Neural-network predictions for materials that may not exist (not simulated directly).

Task: estimate the ML-r²SCAN result for the (20-1) surface of CaV2O6 (C2/m) (from the bulk band edges).
Answer: ionisation energy 9.17 eV